ML estimates for known or invented materials

Co2 Pd1 Se4 [Fd-3m] by ML-r²SCAN → formation energy from the elements -0.35 eV per atom
C18 Mg1 Si17 Ta36 [P-6m2] by ML-r²SCAN → formation energy from the elements -0.55 eV per atom
Al3 As4 Sc1 [P2₁/c] by ML-r2SCAN+rVV10 → formation energy from the elements -0.70 eV per atom
Cu2 O4 Ta1 [I4₁/amd] by ML-GGA-PBEsol → formation energy from the elements -1.60 eV per atom
In1 Ir1 Y1 [P-62m] by ML-r²SCAN → formation energy from the elements -0.80 eV per atom
Co2 Cu1 Se6 Ti6 [P2₁/c] by ML-r²SCAN → formation energy from the elements -0.97 eV per atom
As1 H4 Sb1 Si4 [R3m] by ML-HSE06+D3 → formation energy from the elements 0.03 eV per atom
Fe1 O6 W1 Y1 [Pna2₁] by ML-r2SCAN+U → formation energy from the elements -2.64 eV per atom
Cs3 Ga1 O4 [Imm2] by ML-r2SCAN+U → formation energy from the elements -1.59 eV per atom
B17 Ir5 Os12 [P3m1] by ML-r²SCAN → formation energy from the elements -0.20 eV per atom
Zr48CrSi15 [P1] by ML-r²SCAN → formation energy from the elements -0.51 eV per atom
Cs3 Cu1 Pb6 Sb8 Te14 [P-1] by ML-r²SCAN → formation energy from the elements -0.41 eV per atom